Crystal, Method, Remark, Result
CaPtF6(01-12)/CaB2O4(001) interface, ML-r²SCAN+rVV10 with HSE06 band edges, -, band offset VBM(CaPtF6) − VBM(CaB2O4) -1.21 eV
GdTaO4(001)/SnSe2(0001) interface, ML-r²SCAN+rVV10 with HSE06 band edges, 4f levels left out, band offset VBM(GdTaO4) − VBM(SnSe2) -1.83 eV
NiO(100)/TiO2(112) (I41/amd) interface, ML-r²SCAN+rVV10 with HSE06 band edges, -, band offset VBM(NiO) − VBM(TiO2) 1.78 eV
BaMg2Bi2(10-11)/As2Te3(001) interface, ML-r²SCAN+rVV10 with HSE06 band edges, -, band offset VBM(BaMg2Bi2) − VBM(As2Te3) 0.84 eV
I41/a SrMoO4(001) on Pbcn Rh2O3(010), ML-r²SCAN+rVV10 with HSE06 band edges, -, band offset VBM(SrMoO4) − VBM(Rh2O3) -2.29 eV
Nd2O3(0001)/CdZnTe2(100) [zincblende (110)] interface, ML-r²SCAN+rVV10 with HSE06 band edges, 4f levels left out, band offset VBM(Nd2O3) − VBM(CdZnTe2) -2.07 eV
"ZrSe3(001)/Si(111) interface, lattice match 4", ML-r²SCAN+rVV10 with HSE06 band edges, -, band offset VBM(ZrSe3) − VBM(Si) -0.04 eV
"Fm-3m NaBr(100) on I-43d Bi4Ge3O12(100), fit 2", ML-r²SCAN+rVV10 with HSE06 band edges, -, band offset VBM(NaBr) − VBM(Bi4Ge3O12) 0.43 eV